# Output of a DFT surrogate

ML-r2SCAN meta-GGA run on non-crystalline In–B–O–N (35.9 at.% In, 9 at.% B, 30.9 at.% O and 24.3 at.% N) (remark: a learned potential made the glass) finished: static dielectric constant = 18.4
ML-r2SCAN meta-GGA run on BaSr3Mg2Si4O14 (No. 8) finished: electronic permittivity by r2SCAN = 2.85
ML-r²SCAN+rVV10 with HSE06 band edges run on AgAlTe2(110) [I-42d]/BN(0001) [P6_3/mmc] heterojunction finished: valence offset (film less substrate) = 1.28 eV
ML-r2SCAN meta-GGA run on (1 0 0) Ca2MgZnGa surface (No. 24) finished: work function = 3.21 eV
ML-r2SCAN meta-GGA run on RbBaZrNbO6 (No. 216) finished: mean electron effective mass = 0.57 electron masses
ML-r2SCAN meta-GGA run on In2AsP(001) covered by ZrSi2 finished: interface energy = -0.19 J/m²
ML-r2SCAN meta-GGA run on AuCr deposited on SiO2 (remark: a learned potential made the glass) finished: unrelaxed work of separation = 0.29 J/m²
ML-HSE06+SOC run on interface of Si0.21875Ge0.78125 with Si0.5Ge0.5 on Ge(110) (remark: this method failed a lab check) finished: electron barrier from the first layer into the second = -0.14 eV
ML-HSE06 hybrid DFT run on GaAlAs2 (P-4m2), (112) surface, from the bulk band edges finished: ionization potential = 5.57 eV
ML-r²SCAN+rVV10 with HSE06 band edges run on Pt(111)/ML PbI2 junction (remark: this method failed a lab check) finished: electron barrier = 0.59 eV
ML-r²SCAN+rVV10 with HSE06 band edges run on BaCu2SnTeS3 (No. 1), Sr_Ba, optimal growth conditions for forming the defect (remark: further charges may be stable) finished: formation energy with Fermi level in mid gap = 0.14 eV
ML-r2SCAN meta-GGA run on (2 0 1) ZrSc4Ti4In6Ir2 surface (No. 65) finished: work function = 3.99 eV
ML-HSE06+SOC run on interface of AlAs0.5P0.5 with AlAs0.8125P0.1875 on GaAs(110) (remark: this method failed a lab check) finished: electron barrier from the first layer into the second = 0.09 eV
ML-r2SCAN meta-GGA run on (01-12) PbIrF6 surface (No. 148) finished: ionization potential = 7.02 eV
ML-r2SCAN meta-GGA run on Ni (No. 225), Ti in dilute solid solution finished: heat of solution from its element = -1.45 eV
ML-r2SCAN meta-GGA run on KSc5Co2SbS6 (No. 123) finished: shear modulus = 39.1 GPa